Surrogate-model predictions for known or invented materials (not simulated directly).

1. YNi2Mg2Al (space group Cmmm, No. 65), (110)-oriented surface: ML-RPBE RPBE-calculated sulfur adsorption energy ΔE_S* -2.57 eV